| crystal | space group | system | theory | remark | result |
|---|---|---|---|---|---|
| melt-quenched amorphous Si0.75Ta0.25OxNy (N/(N+O) = 0.28) | - | - | ML-r²SCAN | a learned potential made the glass | E_form -2.3 eV/atom |
| Ag3VS4 | Fd-3m, cubic | vanadium-site vacancy (v_V) | ML-r²SCAN with HSE06 band edges | further charges may be stable | (−1/0) acceptor level above the valence band 0.8 eV |